Fe4Pd3As4 [P4mm] by ML-DFT (r2SCAN) => predicted band gap 0.00 eV
La₂TiS₅ [No. 62] by ML-DFT (r2SCAN) => electron effective mass m* 1.90 m₀
dysprosium niobate [No. 141] by ML-r2SCANh => static dielectric constant ε0 11.4
film of ScNi on InAlAs₂(001) by ML-r2SCAN with HSE06 band edges (remark: this method failed a lab check) => Ec − EF at the interface 0.25 eV
Sr2MgCo3As4 [I4/mmm] by ML-DFT (r2SCAN) => heat of formation -0.66 eV per atom
AgP [I4/mmm] by ML-DFT (r2SCAN) => bulk resistivity at room temperature 18.6 micro-ohm cm
BaPd(010) (Cmcm)/HfO₂(101) (P4₂/nmc) interface by ML-r2SCAN+rVV10 (remark: this method failed a lab check) => interface separation energy 0.71 J/m²
film of Ru₂B₃ on c-BN(110) by ML-r2SCAN with HSE06 band edges (remark: this method failed a lab check) => Ec − EF at the interface 2.83 eV
amorphous Sc0.8Ti0.2O1.6 on InGaP2 by ML-r2SCAN with hybrid band edges (remark: a learned potential made the glass; this method failed a lab check) => CBM of Sc₀.₈Ti₀.₂O₁.₆ relative to InGaP₂ 1.52 eV
amorphous Y85Ag15 oxide by ML-DFT (r2SCAN) (remark: a learned potential made the glass) => static dielectric constant 18.7
PdAg₂ [No. 123] by ML-r2SCAN+rVV10 => shear modulus of elasticity 41.8 GPa
Sc₄CS₂ [No. 63] by ML-DFT (r2SCAN) => heat of formation -1.48 eV per atom
a-LaSrGeOx (La:Sr:Ge = 51:34:15) by an ML model of a learned potential => dens. 5.14 g/cc
K3TaSe4 [Pmn21] by ML-r2SCAN+rVV10 => incompressibility 17.6 GPa
TeO₂(101) (paratellurite structure) with a Ru(0001) overlayer by ML-r2SCAN+rVV10 (remark: this method failed a lab check) => work of interfacial separation per unit area 1.49 J/m²
C20H36Cl2CuP12O8 [P-1] by ML-hybrid DFT (HSE06) => predicted band gap 3.16 eV
Li₁₀Zn₈O₉ [No. 38] by ML-DFT (r2SCAN) => heat of formation -1.61 eV per atom
amorphous Ge45As12Sb3Sn40 by ML-r2SCAN+rVV10 (remark: a learned potential made the glass) => ΔEf 0.15 eV per atom
CaRuO3 [R-3] by ML-r2SCAN, quasi-harmonic to first order => mean linear thermal expansion coefficient at 300 K from r2SCAN 6.2 ppm/K
SnB₂As₄O₁₁ [No. 5], (101̄) face by ML-DFT (r2SCAN) => VBM depth below vacuum 6.60 eV
Ag(111)–single-layer WSe₂ interface by ML-r2SCAN+rVV10 => ideal work of separation (unrelaxed) 0.64 J/m²
KBiSi₂O₄ [No. 164] by ML-DFT (r2SCAN) => heat of formation -2.29 eV per atom
amorphous Si32Al31Hf28Mg9 oxide by ML-DFT (r2SCAN) (remark: a learned potential made the glass) => static dielectric constant 9.3
film of ZrIr₂ on InAlAs₂(001) by ML-DFT (r2SCAN) => interfacial energy per unit area (γ_int) 0.76 J/m²
Hf [P63/mmc], dilute Al solute by ML-DFT (r2SCAN) => dissolution energy from the elemental solute -0.63 eV
Pt(111) on N-ended MoN(11−20) (δ-MoN structure) by ML-r2SCAN+rVV10 (remark: this method failed a lab check) => work of interfacial separation per unit area 1.96 J/m²
amorphous Ti79B8Bi8La5 oxide by ML-r2SCAN+rVV10 (remark: a learned potential made the glass) => dens. 4.49 g/cc
FeNi₆Au₂ [No. 189] by ML-DFT (r2SCAN) => free-carrier plasma frequency 5.19 eV
a-Tm₀.₆B₀.₄O₁.₀₉N₀.₂₇/GaN insulator-semiconductor interface by ML-r2SCAN with hybrid band edges (remark: a learned potential made the glass; this method failed a lab check; 4f levels left out) => CBM of Tm₀.₆B₀.₄O₁.₀₉N₀.₂₇ relative to GaN 2.15 eV
Sc₂Nb₃Si₃ [No. 25] by ML-hybrid DFT (HSE06) => predicted band gap 0.00 eV
InAsP (P fraction 0.625)/In₀.₁₂₅Al₀.₆₈₇₅Ga₀.₁₈₇₅P interface (substrate: GaAs(001)) by ML-HSE06 + SOC (remark: this method failed a lab check) => VBM of InAs₀.₃₇₅P₀.₆₂₅ relative to In₀.₁₂₅Al₀.₆₈₇₅Ga₀.₁₈₇₅P 0.70 eV
Al₄SnC₄ [No. 160], B_C defect by ML-r2SCAN with HSE06 band edges (remark: further charges may be stable) => acceptor ionization energy (1-/0) 0.27 eV